# Predictions of a model fitted to DFT for materials that may not exist (not first-principles results)

compound  space group  method  remark  result
Bi6SO12  R-3  ML-DD-r2SCANH with spin-orbit coupling  -  predicted energy band gap 3.76 eV
Sc4CSe  C2/c  ML-LDA  -  bulk modulus B 81 GPa
Ba$_{0.5}$Pb$_{0.5}$Ti$_{0.75}$Ge$_{0.25}$O$_3$/LaScO$_3$ heterostructure on a (001) KNbO$_3$ substrate  -  an ML model of a dielectric-dependent hybrid with spin–orbit coupling  this method failed a lab check  conduction-band edge of LaScO$_3$ above that of Ba$_{0.5}$Pb$_{0.5}$Ti$_{0.75}$Ge$_{0.25}$O$_3$ 2.79 eV
PbGe$_{0.75}$Zr$_{0.25}$O$_3$/CaSnO$_3$ heterostructure on a (001) NdGaO$_3$ substrate  -  an ML model of a dielectric-dependent hybrid with spin–orbit coupling  this method failed a lab check  valence-band edge of PbZr$_{0.25}$Ge$_{0.75}$O$_3$ above that of CaSnO$_3$ 1.52 eV